HfTiGa8 (P4/mmm)
functional: ML-r²SCAN
room-temperature resistivity: 20.2 μΩ-cm

Rb3SnF7 (Cm), Sb on Sn's site
functional: ML-r²SCAN with HSE06 band edges
remark: further charges may be stable
E(+/0) - E_VBM: 4.79 eV

orthorhombic Y4GaO3 (#65)
functional: ML-r²SCAN+rVV10
plasma frequency: 3.34 eV

orthorhombic Y4Ge2C (#64)
functional: ML-HSE06
estimated E_gap: 0.00 eV